Tm5Mn2Ni3Sb4 (thulium manganese nickel antimonide) in P3m1, no. 156
functional: ML-r2SCAN
interband imaginary permittivity ε″ at 1.25 eV: 14.8

Ba-Sr-Ca-Ir compound Ba3SrCa2Ir4 in Immm, no. 71
functional: ML-r2SCAN
interband imaginary permittivity ε″ at 1.25 eV: 17.7

Mo-Y-Au compound MoYAu2 in P4/mmm, no. 123
functional: ML-r2SCAN
interband imaginary permittivity ε″ at 1.25 eV: 25.0

Hf-Ru-Mg compound HfRuMg in P-62m, no. 189
functional: ML-r2SCAN
interband imaginary permittivity ε″ at 1.25 eV: 34.3

Mo-Ga-Al-Sn compound Mo12Ga2AlSn in Pmmm, no. 47
functional: ML-r2SCAN
interband imaginary permittivity ε″ at 1.25 eV: 39.2

Rh2Pt2In8NdLaCa2 in Amm2, no. 38
functional: ML-r2SCAN
interband imaginary permittivity ε″ at 1.25 eV: 23.6

La2FeIrC (lanthanum iron iridium carbide) in P4/mmm, no. 123
functional: ML-r2SCAN
interband imaginary permittivity ε″ at 1.25 eV: 25.0

Zn2Ti6TaZr9N18 in Amm2, no. 38
functional: ML-r2SCAN
interband imaginary permittivity ε″ at 1.25 eV: 25.0

TaNb2C2 (tantalum niobium carbide) in Immm, no. 71
functional: ML-r2SCAN
interband imaginary permittivity ε″ at 1.25 eV: 23.1

PrHfSi4 (praseodymium hafnium silicide) in Amm2, no. 38
functional: ML-r2SCAN
interband imaginary permittivity ε″ at 1.25 eV: 28.1

V4PC2As in P-6m2, no. 187
functional: ML-r2SCAN
interband imaginary permittivity ε″ at 1.25 eV: 36.4

Sc-Ni-Ga compound Sc4Ni2Ga5 in P2/m, no. 10
functional: ML-r2SCAN
interband imaginary permittivity ε″ at 1.25 eV: 28.0

Sm-Ir-Ga compound Sm2Ir3Ga5 in Ibam, no. 72
functional: ML-r2SCAN
interband imaginary permittivity ε″ at 1.25 eV: 22.7

Sc6PtGe2 (scandium platinum germanide) in P-62m, no. 189
functional: ML-r2SCAN
interband imaginary permittivity ε″ at 1.25 eV: 23.4

Zr2In4Sn9Ru in P3m1
functional: ML-r2SCAN
interband imaginary permittivity ε″ at 1.25 eV: 47.3

Mn-Rh-Pd-Ga compound MnRh4Pd2Ga in P4/mmm, no. 123
functional: ML-r2SCAN
interband imaginary permittivity ε″ at 1.25 eV: 46.0

HgNbSe3 (mercury niobium selenide) in P1, no. 1
functional: ML-r²SCAN+rVV10
interband imaginary permittivity ε″ at 1.25 eV: 7.2

InMo2Si6 (indium molybdenum silicide) in Immm, no. 71
functional: ML-r2SCAN
interband imaginary permittivity ε″ at 1.25 eV: 12.7

CaScAs2Ge in Cmcm, no. 63
functional: ML-r2SCAN
interband imaginary permittivity ε″ at 1.25 eV: 15.4

Mg-Zr-Au compound Mg16Zr4Au in P6/mmm, no. 191
functional: ML-r2SCAN
interband imaginary permittivity ε″ at 1.25 eV: 35.3

Hf3Ni7Rh4 in C2/m
functional: ML-r2SCAN
interband imaginary permittivity ε″ at 1.25 eV: 40.9

Sc5Ir4Pd in P4/mmm
functional: ML-r2SCAN
interband imaginary permittivity ε″ at 1.25 eV: 35.8

Sr8Zn3Ga12Ni9Sn4Au6 in P4/mmm
functional: ML-r2SCAN
interband imaginary permittivity ε″ at 1.25 eV: 24.2

Ti-Rh-Pd compound Ti4Rh3Pd in Pmma, no. 51
functional: ML-r2SCAN
interband imaginary permittivity ε″ at 1.25 eV: 31.7